Crystal  Theory  Remark  Separation work [J/m²]
Ir(001) coating on Si₂N₂O(110)  ML-r2SCAN+rVV10  this method failed a lab check  2.5
Fe(110) coating on BaO(001)  ML-r2SCAN+rVV10  this method failed a lab check  1.1
Sc(0001) on KBr(110) (rock salt structure)  ML-r2SCAN+rVV10  this method failed a lab check  0.6
Sb(0001) coating on PdSi(111)  ML-r2SCAN+rVV10  this method failed a lab check  1.0
CuPd(110) on MoO3(100) (molybdite structure)  ML-r2SCAN+rVV10  this method failed a lab check  0.8
Ta(110) coating on LaGaO₃(120)  ML-r2SCAN+rVV10  this method failed a lab check  2.5
Bi(0001) coating on Pt₂Si(100)  ML-r2SCAN+rVV10  this method failed a lab check  1.3
CuAu(101) coating on Zr-terminated SrZrO₃(101)  ML-r2SCAN+rVV10  this method failed a lab check  1.1
Sb(0001) coating on YAlO₃(100)  ML-r2SCAN+rVV10  this method failed a lab check  0.4
Rh(111) coating on diamond-structured C(111)  ML-r2SCAN+rVV10  this method failed a lab check  2.6
Pb(001) coating on CdF₂(111)  ML-r2SCAN+rVV10  this method failed a lab check  0.4
Ti(0001) on NiSi2(110) (fluorite structure)  ML-r2SCAN+rVV10  this method failed a lab check  4.3
Pb(001) coating on LaScO₃(010)  ML-r2SCAN+rVV10  this method failed a lab check  0.9
CoAl(110) on CaO(001) (rock salt structure)  ML-r2SCAN+rVV10  this method failed a lab check  0.9
Nb(110) coating on Mo₂N(001)  ML-r2SCAN+rVV10  this method failed a lab check  4.3
Mo(110) coating on Mg-terminated MgB₂(0001)  ML-r2SCAN+rVV10  this method failed a lab check  3.3
Cu₃Au(111) coating on LiF(110)  ML-r2SCAN+rVV10  this method failed a lab check  0.5
Pd(111) on Al-ended Ti2AlN(0001) (211 MAX structure)  ML-r2SCAN+rVV10  this method failed a lab check  4.7
Al(001) coating on HfN(001)  ML-r2SCAN+rVV10  this method failed a lab check  2.1
Bi(0001) coating on HfGeO₄(001)  ML-r2SCAN+rVV10  this method failed a lab check  0.3
Pd(001) coating on Si-terminated CoSi(111)  ML-r2SCAN+rVV10  this method failed a lab check  4.0
Cu(111) coating on ScPO₄(100)  ML-r2SCAN+rVV10  this method failed a lab check  0.6
Ir(111) coating on Co-terminated CoSi(111)  ML-r2SCAN+rVV10  this method failed a lab check  4.1
Rh(001) coating on IrSi(010)  ML-r2SCAN+rVV10  this method failed a lab check  4.8